Neural-network predictions (not first-principles results)

| compound | method | remark | φBn [eV] |
|---|---|---|---|
| film of Ga on 4H-SiC(000-1) | ML-r2SCAN with HSE06 band edges | this method failed a lab check | 2.4 |
| film of Mn5Si3 on α-Ga2O3(0001) | ML-r2SCAN with HSE06 band edges | this method failed a lab check | 0.7 |
| film of TiSb2 on diamond(001) | ML-r2SCAN with HSE06 band edges | this method failed a lab check | 3.9 |
| film of Ta3Au on CdSe(0001) | ML-r2SCAN with HSE06 band edges | this method failed a lab check | -0.4 |
| HfZn2 on InP(001) | ML-r2SCAN with HSE06 band edges | this method failed a lab check | 0.3 |
| film of NiAs on diamond(111) | ML-r2SCAN with HSE06 band edges | this method failed a lab check | 4.2 |
| film of MgRh on AlN(10-10) | ML-r2SCAN with HSE06 band edges | this method failed a lab check | 3.0 |
| Nb3Ir on ZnO(000-1) | ML-r2SCAN with HSE06 band edges | this method failed a lab check | 0.2 |